* Ca2(NO3)(OH)3 (space group P-62m), native O interstitial: ML-DD-RSH-CAM (remark: further charges may be stable) ε(+1/0) − Ev 2.78 eV
* MgZn15Si8O40 (space group P1), Zn-site Co: ML-r²SCAN with HSE06 band edges (remark: further charges may be stable) ε(+1/0) − Ev 1.50 eV
* CuZn2InSe4 (space group I-42m), Se on In's site: ML-DD-RSH-CAM (remark: further charges may be stable) ε(+1/0) − Ev 0.88 eV
* Ba4Bi2O (space group I4mm), Ba-site La: ML-r²SCAN+rVV10 with HSE06 band edges (remark: further charges may be stable) ε(+1/0) − Ev 1.07 eV
* RuPSe (space group P2_1/c), Se-site Cl: ML-HSE (remark: further charges may be stable) ε(+1/0) − Ev 0.33 eV
* KLaTe2 (space group R-3m), Te-site Au: ML-r²SCAN+rVV10 with HSE06 band edges (remark: further charges may be stable) ε(+1/0) − Ev 0.75 eV
* rhodium diphosphide (space group P2_1/c), P-site Si: ML-HSE (remark: further charges may be stable) ε(+1/0) − Ev 0.05 eV
* Hf3N4 (space group I-43d), interstitial H: ML-r²SCAN with HSE06 band edges (remark: further charges may be stable) ε(+1/0) − Ev 1.87 eV